{"compound": "K5Ba7PS2I9", "space_group": "C2/m, no. 12", "method": "ML-r2SCAN+rVV10", "R at λ = 450 nm [%]": 11.7}
{"compound": "Mg8Al4Ag3Rh9", "space_group": "R-3m", "method": "ML-r2SCAN", "R at λ = 450 nm [%]": 53.1}